* CoSrO3 (C2/c), at 300 K: ML-r2SCAN+U median phonon group velocity (heat-carrying modes) 2.8 km/s